P41212 TeO2(101) on P4mm BaTiO3(110) was studied in ML-r²SCAN+rVV10 with HSE06 band edges, where its valence band offset of TeO$_{2}$ with respect to BaTiO$_{3}$ equals 0.2 eV.
Within ML-DFT-HSE06, Gd$_{3}$BiO$_{7}$ (Cmcm) is found to have an estimated E$_{gap}$ of 2.7 eV.
Within ML-r²SCAN+rVV10 with HSE06 band edges, In (110) (I4/mmm)/Ga$_{7}$Te$_{10}$ (01-12) (R32) (remark: this method failed a lab check) is found to have an n-type SBH of 0.9 eV.
Ti$_{4}$Mn$_{6}$Re$_{2}$BC$_{5}$ (C2) was studied in ML-DFT-HSE06, where its estimated E$_{gap}$ equals 0.0 eV.
A neutral Te vacancy in GeSiTe3 (C2/c) (Te-rich) was studied in ML-r²SCAN+rVV10, where its formation enthalpy equals 1.3 eV.
AlSn$_{3}$Pd$_{12}$Au$_{2}$ (P-3m1) was studied in ML-DFT-r2SCAN, where its plasma frequency ω$_{p}$ equals 4.4 eV.
Within ML-DFT-r2SCAN, a dilute Ba solute in Sn (I41/amd) is found to have an enthalpy of dissolution of the solute from its elemental form of -1.2 eV.
Within ML-DFT-r2SCAN, LuCo2B2 (I4/mmm) is found to have a plasma frequency ω$_{p}$ of 4.7 eV.
Within ML-DFT-r2SCAN, (Li,Sc)O$_{x}$-inserted amorphous SiO$_{2}$/HfO$_{2}$ (inserted cations: 50% Li, 50% Sc) (remark: a learned potential made the glass; this method failed a lab check; the HfO2 is largely crystalline) is found to have a V$_{th}$ shift of -0.59 V.
Within ML-r²SCAN+rVV10, the BaAgSb (0001) (P6$_{3}$/mmc)/SrSnO$_{3}$ (010) (Pnma) interface (remark: this method failed a lab check) is found to have a work of separation W$_{sep}$ of 1.5 J/m^2.
The (102) surface of Sc$_{2}$Ag$_{4}$Zn$_{5}$ (Fmmm) was studied in ML-DFT-r2SCAN, where its workfunction equals 4.0 eV.
RaCaSe$_{2}$ (R-3m) was studied in ML-r²SCAN+rVV10, where its average electron effective mass equals 0.4 m0.
Substitutional Ni on the In site in InAs (P6$_{3}$mc) was studied in ML-DD-RSH-CAM (remark: further charges may be stable), where its charge-state transition level (+/0) referenced to the VBM equals 0.0 eV.
Within ML-r²SCAN with HSE06 band edges, Se vacancy in AlInCu2Ag4Se6 (P1) (in the growth that favours it most) (remark: further charges may be stable) is found to have a ΔH$_{f}$ (E$_{F}$ = E$_{VBM}$ + E$_{g}$/2) of 1.5 eV.
Nb$_{2}$V$_{3}$Pd (P6$_{3}$/mmc) was studied in ML-DFT-r2SCAN, where its estimated E$_{gap}$ equals 0.0 eV.
The (110) surface of Pt$_{2}$GeSi (Pmc2$_{1}$) was studied in ML-DFT (LDA), where its surface formation energy equals 1.4 J/m^2.
The (10-1) surface of Rb$_{4}$Bi$_{2}$O$_{5}$ (P2$_{1}$/m) was studied in ML-r²SCAN+rVV10, where its surface formation energy equals 0.3 J/m^2.
Within ML-DFT-r2SCAN, AuGa on a-HfO$_{2}$, interfacial oxygen 2 nm⁻² (remark: a learned potential made the glass; this method failed a lab check) is found to have an effective work function (EWF) of 4.5 eV.
CsNa2BN2 (I4/mmm) was studied in ML-DFT-r2SCAN (remark: without LO-TO splitting), where its maximum zone-center phonon frequency (no LO-TO splitting) equals 1696 cm^-1.
ScPS$_{4}$ (P2$_{1}$/c) was studied in ML-r²SCAN+rVV10, where its hole effective mass m$_{h}$* equals 1.8 m0.
Within ML-r²SCAN with hybrid band edges, amorphous Ge0.9Hf0.1O2 on GaN (remark: a learned potential made the glass; this method failed a lab check) is found to have a conduction band offset (Ge$_{0.9}$Hf$_{0.1}$O$_{2}$ relative to GaN) of 1.1 eV.
Within ML-r²SCAN+U and HSE06, AlVMoO$_{6}$ (P4$_{2}$nm) is found to have an electronic dielectric constant of 6.3.
The (110) surface of Na$_{3}$NbSe$_{2}$S$_{2}$ (Cmm2) (from the bulk band edges) was studied in ML-DFT-HSE06, where its IP equals 5.4 eV.
C$_{14}$H$_{18}$Cl$_{2}$HgAs$_{2}$ (P-1) was studied in ML-DFT-HSE06, where its estimated E$_{gap}$ equals 4.0 eV.